# Neural-network predictions for possibly hypothetical materials (not calculations)

According to ML-r2SCAN, rhombohedral Au28 Mg13 Y6 Zn3 in R3̄m has a shear modulus of 28.6 GPa.
At the ML-r2SCAN level, orthorhombic copper chromate in Cmcm shows a shear modulus of 40.8 GPa.